Surrogate-model predictions

ML-predicted r2SCAN+rVV10 run on Im-3m K(100)/Pnma Ba3GeO(010) (remark: this method failed a lab check: work of separation) finished: ideal work of separation = 0.5 J/m^2
ML-predicted r2SCAN+rVV10 run on Sr(111) on an YSi(010) (CrB type) substrate (remark: this method has passed no lab check, and failed one on pairs that react) finished: ideal work of separation = 1.2 J/m^2
ML-predicted r2SCAN+rVV10 run on Cmcm ZrSi2(001)/C2221 Y3TaO7(010) (remark: this method failed a lab check: work of separation) finished: ideal work of separation = 1.2 J/m^2
ML-predicted r2SCAN+rVV10 run on P42/n Nb3Si(100)/F-43m BeS(110) (remark: this method failed a lab check: work of separation) finished: ideal work of separation = 1.5 J/m^2